LuB3O6 [C2/c], (10-1) surface
functional: ML-r²SCAN+rVV10
VBM depth below vacuum: 6.99 eV

Ba4Mg2B3Si9O15N9 [P1]
functional: ML-HSE06 hybrid DFT
estimated bandgap: 5.61 eV

amorphous Ge<sub>4</sub>Se<sub>52</sub>S<sub>44</sub>
functional: ML-r²SCAN with HSE06's shift
remark: a learned potential made the glass; this method failed a lab check
estimated Tauc gap energy E<sub>T</sub>: 1.83 eV

AgCuLa<sub>2</sub>O<sub>2</sub>Te<sub>2</sub> [C222<sub>1</sub>]
functional: ML-HSE06 hybrid DFT
estimated bandgap: 2.23 eV

interface of Sn<sub>0.125</sub>Ge<sub>0.875</sub> with Si<sub>0.15625</sub>Ge<sub>0.78125</sub>Sn<sub>0.0625</sub>, (001) orientation, at the in-plane lattice constant of Ge<sub>0.96875</sub>Sn<sub>0.03125</sub>
functional: ML-HSE06 with spin–orbit coupling
remark: this method failed a lab check
band offset VBM(Ge<sub>0.875</sub>Sn<sub>0.125</sub>) − VBM(Si<sub>0.15625</sub>Ge<sub>0.78125</sub>Sn<sub>0.0625</sub>): 0.25 eV

As<sub>2</sub>CuNi<sub>2</sub>O<sub>8</sub> [P-1]
functional: ML-r²SCAN+U
remark: without LO-TO splitting
top zone-centre optical mode: 868 cm-1

Ag3As2 [Ia-3], (111) surface
functional: ML-r2SCAN meta-GGA
E<sub>surf</sub>: 0.46 J/m^2

inverse perovskite InNTb<sub>3</sub>
functional: ML-r2SCAN meta-GGA
enthalpy of formation: -1.17 eV atom⁻¹